Within ML-r²SCAN+rVV10, amorphous In<sub>46</sub>Te<sub>26</sub>Ca<sub>17</sub>S<sub>11</sub> (remark: a learned potential made the glass) is found to have a Young's modulus of elasticity of 36 GPa.

Within ML-r²SCAN+rVV10, amorphous SnO<sub>2</sub>-In<sub>2</sub>O<sub>3</sub>-Ga<sub>2</sub>O<sub>3</sub>-B<sub>2</sub>O<sub>3</sub> (17.7 mol% In<sub>2</sub>O<sub>3</sub>, 12.8 mol% Ga<sub>2</sub>O<sub>3</sub> and 11.3 mol% B<sub>2</sub>O<sub>3</sub>, balance SnO<sub>2</sub>) (remark: a learned potential made the glass) is found to have a Young's modulus of elasticity of 113 GPa.

amorphous Se<sub>83</sub>Ba<sub>17</sub> was studied in ML-r²SCAN+rVV10 (remark: a learned potential made the glass), where its Young's modulus of elasticity equals 17 GPa.

Within ML-r²SCAN+rVV10, amorphous B<sub>0.47</sub>C<sub>0.14</sub>N<sub>0.11</sub>H<sub>0.28</sub> (ρ = 2.484 g/cm³) (remark: a learned potential made the glass) is found to have a Young's modulus of elasticity of 362 GPa.